1. AuGa2 on GaSb(001): ML-r2SCAN meta-GGA areal energy density of the interface 0.59 J/m2
2. amorphous Si68Zr20Al12 oxide: ML-r2SCAN+rVV10 (remark: a learned potential made the glass) energy of formation -3.10 eV/atom
3. cubic francium sodium actinium chloride (Fr₂NaAcCl₆) (Fm3̄m, no. 225): ML-r2SCAN+rVV10 mh 2.76 m_e
4. orthorhombic K₃Na₆Al₆Ge₃As₅ (Cmcm, no. 63): ML-r2SCAN+rVV10 formation energy from the elements -0.51 eV/atom